crystal & symmetry & theory & estimated E$_{g}$ (with SOC) [eV] \\
\hline
Sr$_{12}$Pt$_{6}$Zr$_{5}$TiO$_{36}$ & Pmmm & ML-GGA-PBEsol & 1.18 \\